# Estimates from a network trained on simulations for possibly hypothetical materials

[ML-r²SCAN+rVV10] barium stannate (110) [Pm-3m] with a tin (101) [I4₁/amd] overlayer, lattice match 2 (remark: this method failed a lab check): work of separation = 1.15 J/m²
[ML-r²SCAN+rVV10] titanium nitride (100) [Fm-3m] with a Pt₂Ge (10-10) [P-62m] overlayer (remark: this method failed a lab check): work of separation = 2.07 J/m²
[ML-r²SCAN+rVV10] R-3 BiI3(0001) on C2/m MgV2O6(001) (remark: this method failed a lab check): work of separation = 0.20 J/m²
[ML-r²SCAN+rVV10] copper gallium diselenide (110) [I-42d] with a niobium phosphide (001) [I4₁md] overlayer (remark: this method failed a lab check): work of separation = 2.54 J/m²
[ML-r²SCAN+rVV10] alumina (01-12) [R-3c] with a RbNdO₂ (10-14) [R-3m] overlayer (remark: this method failed a lab check): work of separation = 1.42 J/m²
[ML-r²SCAN+rVV10] bismuth diselenide (100) [C2/m] with a barium hydride bromide (001) [P4/nmm] overlayer (remark: this method failed a lab check): work of separation = 0.35 J/m²
[ML-r²SCAN+rVV10] P4/nmm LaCuOS(001) on Cm ScAl3N4(010) [wurtzite (11-20)] (remark: this method failed a lab check): work of separation = 1.50 J/m²
[ML-r²SCAN+rVV10] NbIr₃ (111) [Pm-3m] with a lanthanum oxide (0001) [P-3m1] overlayer (remark: this method failed a lab check): work of separation = 2.17 J/m²
[ML-r²SCAN+rVV10] zinc chromite (100) [Fd-3m] with a neodymium monosulfide (100) [Fm-3m] overlayer (remark: this method failed a lab check): work of separation = 2.50 J/m²
[ML-r²SCAN+rVV10] BaB₂Se₆ (001) [Cmce] with a ruthenium (10-11) [P6₃/mmc] overlayer (remark: this method failed a lab check): work of separation = 2.12 J/m²
[ML-r²SCAN+rVV10] P63/m Nb3Te4(10-10) on Fd-3m La2Zr2O7(110) (remark: this method failed a lab check): work of separation = 0.93 J/m²
[ML-r²SCAN+rVV10] Ca₂Pt₃O₈ (0001) [R-3m] with a magnesium (0001) [P6₃/mmc] overlayer (remark: this method failed a lab check): work of separation = 4.58 J/m²
[ML-r²SCAN+rVV10] thorium disulfide (001) [Pnma] with an alumina (0001) [R-3c] overlayer, lattice match 2 (remark: this method failed a lab check): work of separation = 1.45 J/m²
[ML-r²SCAN+rVV10] PdHg (101) [P4/mmm] with a VFeSb (110) [F-43m] overlayer (remark: this method failed a lab check): work of separation = 2.51 J/m²
[ML-r²SCAN+rVV10] chromium nitride (100) [Fm-3m] with a HfSiS (001) [P4/nmm] overlayer (remark: this method failed a lab check): work of separation = 0.83 J/m²
[ML-r²SCAN+rVV10] gallium arsenide (111)B [F-43m] with a lead telluride (100) [Fm-3m] overlayer, lattice match 2 (remark: this method failed a lab check): work of separation = 0.64 J/m²
[ML-r²SCAN+rVV10] magnesium (10-10) [P6₃/mmc] with an Ir₃Si₄ (100) [Pnma] overlayer, lattice match 4 (remark: this method failed a lab check): work of separation = 2.39 J/m²
[ML-r²SCAN+rVV10] copper (111) [Fm-3m] with a BaAu₂P₄ (001) [Fddd] overlayer, lattice match 2 (remark: this method failed a lab check): work of separation = 2.06 J/m²
[ML-r²SCAN+rVV10] bismuth ruthenate (100) [Fd-3m] with a cadmium selenide (10-10) [P6₃mc] overlayer (remark: this method failed a lab check): work of separation = 0.74 J/m²
[ML-r²SCAN+rVV10] 6H silicon carbide (10-10) with a Zr₂Se (100) [Pnnm] overlayer (remark: this method failed a lab check): work of separation = 3.15 J/m²
[ML-r²SCAN+rVV10] barium peroxide (001) [I4/mmm] with a copper scandium oxide (11-20) [P6₃/mmc] overlayer (remark: this method failed a lab check): work of separation = 0.85 J/m²
[ML-r²SCAN+rVV10] cadmium tin arsenide (100) [I-42d] with a zirconium dihydride (112) [I4/mmm] overlayer (remark: this method failed a lab check): work of separation = 1.61 J/m²
[ML-r²SCAN+rVV10] aluminum phosphide (110) [F-43m] with a sodium (110) [Im-3m] overlayer (remark: this method failed a lab check): work of separation = 0.89 J/m²
[ML-r²SCAN+rVV10] rubidium tetrachlorozincate (010) [Pnma] with a cesium tellurium chloride (110) [Fm-3m] overlayer (remark: this method failed a lab check): work of separation = 0.28 J/m²